Estimated by a model fitted to DFT

## SiC (space group F-43m), N migration by the vacancy mechanism, 3C, on Si's site, paired with a vacancy of Si, charge -1
ML-estimated HSE06 hybrid DFT results
migration barrier: 5.82 eV